Surrogate-model predictions

{"compound": "HfO2", "space_group": "Pca21", "system": "S_O-H_i pair", "method": "ML-predicted HSE06", "pair binding energy at total charge +3 [eV]": -0.02}
{"compound": "rutile SnO2", "system": "Ge substituting for Sn and Sb occupying one Sn site side by side", "method": "ML-HSE06", "charge-neutral pair binding energy [eV]": 0.02}
{"compound": "4H-SiC", "system": "1NN complex of the Te_Si substitutional defect with O occupying one C site", "method": "surrogate HSE06", "neutral-state association energy [eV]": 2.26}
{"compound": "wurtzite ZnO", "space_group": "P63mc", "system": "Na_Zn substitution beside carbon substituting for oxygen", "method": "ML-HSE06", "association energy for C_O(0) + Na_Zn(-1) → C_O–Na_Zn(-1) [eV]": -0.24}
{"compound": "sphalerite ZnSe", "system": "nearest-neighbour configuration of one Cl atom in place of a host Se atom and Sn substituting for Zn", "method": "ML-estimated HSE06", "pair binding energy (Cl_Se(+1) + Sn_Zn(0) → Cl_Se–Sn_Zn(+1)) [eV]": 0.63}
{"compound": "diamond cubic Si", "space_group": "Fd-3m", "system": "interstitial Ni atom and the Be_Si substitutional defect side by side", "method": "ML-estimated HSE06", "complex binding energy with E_F at the valence band's top [eV]": 1.15}
{"compound": "2H-MoS2", "system": "Ti in place of one Mo atom beside Hf at a Mo site", "method": "ML-HSE06", "binding energy with pair and constituents neutral [eV]": 0.17}
{"compound": "crystalline InGaZnO4, with Ga and Zn ordered in rows", "system": "In on Ga's site next to La on Zn's site", "method": "surrogate HSE06", "binding energy of the neutral pair [eV]": 0}
{"compound": "monoclinic ZrO2", "system": "substitutional O on the Zr site immediately neighbouring Ni at an interstitial site", "method": "ML-estimated HSE06", "binding energy, neutral complex from neutral partners [eV]": 2.11}
{"compound": "fluorite CaF2", "system": "Li at an interstitial site in the first coordination shell of Mg occupying one Ca site", "method": "ML-estimated HSE06", "pair binding energy (Mg_Ca(+1) + Li_i(+1) → Mg_Ca–Li_i(+2)) [eV]": -0.01}
{"compound": "In0.5Ga0.5As, with In and Ga in alternate (001) planes (the real alloy is mostly random)", "system": "Sn atom occupying an In site paired with an extra, interstitial N atom", "method": "estimated HSE06", "binding energy in the neutral charge state [eV]": 0.74}
{"compound": "zinc-blende GaAs", "space_group": "F-43m", "system": "Cd atom occupying a Ga site paired with an Y atom occupying a Ga site", "method": "ML-HSE06", "stabilization energy of the pair in Cd_Ga(-1) + Y_Ga(0) → Cd_Ga–Y_Ga(-1) [eV]": -0.01}
{"compound": "β-Ga2O3", "system": "interstitial Li atom directly beside an interstitial H atom", "method": "ML-estimated HSE06", "binding energy evaluated at the host's own trapped hole's level [eV]": -0.23}
{"compound": "bixbyite Y2O3", "system": "Ag_Y-Si_Y complex", "method": "ML-HSE06", "binding energy at E_F = the conduction band's bottom [eV]": -0.06}
{"compound": "diamond", "system": "Mg_C-Ni_i pair", "method": "ML-estimated HSE06", "binding energy (attraction positive) for Mg_C(-1) + Ni_i(+1) → Mg_C–Ni_i(0) [eV]": 4.17}
{"compound": "rhombohedral LaAlO3", "system": "W_Al substitution beside substitutional lithium on the lanthanum sublattice", "method": "estimated HSE06", "pair binding energy for a Fermi level at the valence band's top [eV]": 0.13}
{"compound": "wurtzite GaN", "system": "nearest-neighbor pair of Hf on the Ga site and Ge at a Ga site", "method": "ML-predicted HSE06", "pair binding energy for a Fermi level at the conduction band's bottom [eV]": -0.43}
{"compound": "zinc-blende ZnS", "system": "nearest-neighbour pair of Si occupying one S site and the Sn-on-Zn substitution", "method": "surrogate HSE06", "binding energy of the complex formed via Si_S(-1) + Sn_Zn(+2) → Si_S–Sn_Zn(+1) [eV]": 1.9}
{"compound": "α-Al2O3", "system": "1NN complex of the Si_O substitutional defect with La occupying one Al site", "method": "ML-predicted HSE06", "energy lowering upon pairing, La_Al(0) + Si_O(-2) → La_Al–Si_O(-2) [eV]": 0.62}
{"compound": "zinc-blende CdTe", "space_group": "F-43m", "system": "Cu on Cd's site next to P on Te's site", "method": "ML-estimated HSE06", "binding energy (positive if they attract) (Cu_Cd(-1) + P_Te(-1) → Cu_Cd–P_Te(-2)) [eV]": -0.39}
{"compound": "diamond-cubic Ge", "space_group": "Fd-3m", "system": "first-neighbour pair formed by Pt occupying one Ge site and interstitial Na", "method": "ML-predicted HSE06", "pair binding energy (Pt_Ge(0) + Na_i(+1) → Pt_Ge–Na_i(+1)) [eV]": 0.24}
{"compound": "beta-Si3N4", "space_group": "P63/m", "system": "Hf on Si's site next to Zr on Si's site", "method": "ML-estimated HSE06", "fixed-charge binding energy for Hf_Si(0) + Zr_Si(0) → Hf_Si–Zr_Si(0) [eV]": 0.03}
{"compound": "alpha-quartz SiO2", "space_group": "P3221", "system": "interstitial K next to interstitial K", "method": "ML-HSE06", "binding energy (positive if they attract) (K_i(-1) + K_i(+1) → K_i–K_i(0)) [eV]": 2.11}
{"compound": "wurtzite AlN", "system": "Nb_Al-W_Al pair", "method": "ML-HSE06", "reaction energy gain for Nb_Al(0) + W_Al(0) → Nb_Al–W_Al(0) [eV]": 0.98}